Predictions of a model fitted to DFT.

formula & symmetry & theory & resistivity times mean free path along best axis [×10⁻¹⁶ Ω m²] \\
\hline
monoclinic Ac5Ag5Mo2 & C2/m & ML-r2SCAN & 23.4 \\
IrPd3Sb4 & Pmn21 & ML-r2SCAN & 14.4 \\
monoclinic Ba4TmPd5I8 & P2/m & ML-r2SCAN & 44.5 \\
CaLa4Rh2 & P-1 & ML-r2SCAN & 30.3 \\